compound  functional  remark  electron barrier from the first layer into the second [eV]
CaSn0.75Ge0.25O3/KNbO3 on YInO3(001)  an ML model of a dielectric-dependent hybrid + spin-orbit coupling  this method failed a lab check  -0.87